{"compound": "BaHf₇Mg₂₁Cu₄Sb₃₀", "space_group": "R3, #146", "method": "ML-r²SCAN", "interband ε_2 at 1.5 eV": 10.1}
{"compound": "In₃SbSe₆", "space_group": "P2₁/m, #11", "method": "ML-r²SCAN+rVV10", "m_h* (DOS) [m_e]": 2.16}